Estimates for ideal, clean interfaces

Compound  Theory  Remark  Work of separation [J/m²]
CuSe$_2$(010) on a Sb$_2$Te$_3$(0001) substrate  ML-predicted r2SCAN+rVV10  this method failed a lab check: work of separation  0.32
Bi(0001) deposited on Ta$_2$O$_5$(110)  ML-predicted r2SCAN+rVV10  this method failed a lab check: a work of adhesion's change between two substrates  0.43
Ir(110) on a LiO(11-20) substrate  ML-predicted r2SCAN+rVV10  this method failed a lab check: work of separation  3.77
Fe$_3$Al(110) on a NdB$_6$(111) substrate  ML-predicted r2SCAN+rVV10  -  2.71